Estimated by a model fitted to DFT

crystal & symmetry & system & method & remark & result \\
\hline
4H-SiC & - & nearest-neighbour configuration of one Na atom in place of a host C atom and one Al atom in place of a host C atom & ML-estimated HSE06 & shallow levels aren't counted & energy of the 0/-1 transition above the valence band top 1.87 eV \\
θ-Al2O3 & - & Ti_Al-C_i complex & surrogate HSE06 & shallow levels aren't counted & position of the 0/-1 level above the VBM 4.33 eV \\
monoclinic HfO2 & P21/c & one Co atom in an interstitial position immediately neighbouring one Lu atom in place of a host Hf atom & ML-HSE06 & shallow levels aren't counted & thermodynamic +2/+1 level above the valence band 1.57 eV \\
rhombohedral LaAlO3 & - & Ca_La-In_La pair & ML-predicted HSE06 & shallow levels aren't counted & +1/0 thermodynamic level (from VBM) 0.33 eV \\
ZrSiO4 & I41/amd & first-neighbour pair formed by the Cu_Zr substitutional defect and Na substituting for Zr & estimated HSE06 & shallow levels aren't counted & thermodynamic -4/-5 level above the valence band 3.06 eV \\
orthorhombic Si2N2O & - & C in place of one N atom paired with interstitial Na & estimated HSE06 & shallow levels aren't counted & ε(+1/0) referenced to the valence band edge 1.6 eV \\
beta-Si3N4 & - & first-neighbour pair formed by the As_N substitutional defect and a vacancy on the Si sublattice & ML-estimated HSE06 & shallow levels aren't counted & -2/-3 charge-state transition energy above the VBM 4.29 eV \\
cubic Sc2O3 & Ia-3 & W at a site normally held by Sc next to substitutional F on the O site & estimated HSE06 & shallow levels aren't counted & location of ε(-1/-2) above the valence band edge 5.07 eV \\
hafnon (HfSiO4) & - & Si vacancy beside a missing O atom & surrogate HSE06 & shallow levels aren't counted & transition level above valence band (+1/0) 2.5 eV \\
beta-Ga2O3 & C2/m & C on O's site next to interstitial vanadium (V, which isn't a vacancy) & ML-HSE06 hybrid DFT & shallow levels aren't counted & transition level above valence band (+1/0) 3.56 eV \\
germanium & - & Fe on the Ge sublattice directly beside the Cl-on-Ge substitution & ML-predicted HSE06 & shallow levels aren't counted & (0/-1) level measured from the valence band maximum 0.69 eV \\
h-BN & P63/mmc & Co interstitial immediately neighbouring substitutional Ga on the B site & ML-HSE06 & shallow levels aren't counted & energy of the +2/+1 transition above the valence band top 1.17 eV \\
antiferrodistortive strontium titanium oxide & - & vanadium interstitial defect complexed with an O vacancy defect & ML-DFT-HSE06 & shallow levels aren't counted & transition level above valence band (+3/+2) 2.95 eV \\
hexagonal La2O3 & - & Ca on La's site next to Sn on La's site & estimated HSE06 & shallow levels aren't counted & -2/-4 level relative to the VBM 4.96 eV \\
2H-WSe2 & - & single Cu atom replacing W and B at a site normally held by W side by side & ML-estimated HSE06 & shallow levels aren't counted & E(-2/-3) − E_VBM 1.04 eV \\
wurtzite AlN & - & single C atom replacing Al and the Fe_Al substitutional defect on neighbouring sites & ML-HSE06 & shallow levels aren't counted & thermodynamic +2/+1 level above the valence band 0.32 eV \\